Neural-network predictions for real and hypothetical materials (not simulated directly)

When Au(001) on NbB(010) (CrB structure) is calculated with ML-r2SCAN+rVV10 (remark: this method failed a lab check), the work of separation is 3.7 J m-2. When tetragonal PdTeBr (space group P42/mmc) is calculated with ML-r2SCAN+rVV10, the Drude plasma frequency is 4.3 eV.